Within ML-r2SCAN+U, a neutral O vacancy in CsV(SO4)2 [P-3] is found to have a vacancy-induced change in total magnetic moment of -0.02 μ_B.
Within ML-r²SCAN, La2ZnS4 [P21/m] is found to have an E(VB) − E(VB−1) of 0.31 eV.
Within ML-r²SCAN, Mg2YPN4 [#31] is found to have a refractive index (RI) of 2.2.
Within ML-HSE06 with spin–orbit coupling, the junction between In0.25Ga0.75As0.375P0.625 and GaAs1−xPx (x = 0.875), strained to AlP (110) is found to have a predicted band gap E_g of In0.25Ga0.75As0.375P0.625 of 1.4 eV.